Machine-learning estimates, not calculations

crystal  space group  system  functional  remark  result
rutile GeO2  -  extra, interstitial Cr atom beside Mg in place of one Ge atom  ML-HSE06  -  binding energy (positive if they attract) (between neutral defects) 6.47 eV
diamond  -  complex of F on the C site and S substituting for C  ML-predicted HSE06  -  reaction energy gain for F_C(+1) + S_C(+2) → F_C–S_C(+3) 0.56 eV
bixbyite In2O3  -  diffusing Re interstitials in charge state +2  surrogate r2SCAN  -  migration barrier 1.65 eV
monoclinic HfO2  P21/c  bromine in place of one oxygen atom paired with an Y_Hf substitution  ML-estimated HSE06  -  binding energy, neutral complex from neutral partners 5.29 eV
zinc-blende SiGe  F-43m  extra, interstitial Cr atom beside Zn at a Si site, an ordered alloy  ML-HSE06  shallow levels aren't counted  0/-1 ionization level above the VBM 0.78 eV
zinc-blende InP  -  complex of Cl in place of one P atom and Sn in place of one In atom  ML-HSE06  -  binding energy of the neutral pair 0.51 eV
Hf0.5Zr0.5O2 in hafnia's polar orthorhombic form, with Hf and Zr in alternate (001) planes  -  nearest-neighbour configuration of one Fe atom in place of a host Hf atom and one Se atom in place of a host O atom  surrogate HSE06  -  energy lowering upon pairing, Fe_Hf(0) + Se_O(+4) → Fe_Hf–Se_O(+4) 1.8 eV
fluorite-type NiSi2  -  O on Ni moving with a neighbouring V_Ni  surrogate r2SCAN  -  diffusion barrier 2.65 eV
Si  -  interstitial Ba atom in charge state +2, diamond-cubic  surrogate HSE06  -  migration energy 1.46 eV
β-Si3N4  -  one Se atom in place of a host N atom and an empty Si lattice site side by side  ML-HSE06  shallow levels aren't counted  transition level for +1/0 relative to the VBM 0.61 eV
rhombohedral LaAlO3  -  Mg_Al substitutional defect with substitutional Sn on the Al site as its nearest neighbour  ML-predicted HSE06  -  neutral complex dissociation energy 4.87 eV
TiN  Fm-3m  substitutional Ni on the N sublattice diffusing with a N vacancy, rock-salt  ML-r2SCAN  -  diffusion barrier 3.47 eV
zinc-blende GaAs  -  W_Ga-C_i complex  ML-predicted HSE06  -  binding energy with the Fermi level at the conduction band's bottom 1.18 eV
bulk 2H-MoS2  -  substitutional Cl on the S site directly beside O substituting for S  ML-HSE06  -  energy released by the reaction Cl_S(0) + O_S(0) → Cl_S–O_S(0) 0.17 eV
cubic Y2O3  Ia-3  Zn on Y's site next to a vacancy of O  estimated HSE06  shallow levels aren't counted  location of ε(-1/-2) above the valence band edge 5.16 eV
alpha-CaF2  -  Lu-on-Ca substitution immediately neighbouring P occupying one Ca site  ML-predicted HSE06  shallow levels aren't counted  position of the +4/+2 level above the VBM 2.99 eV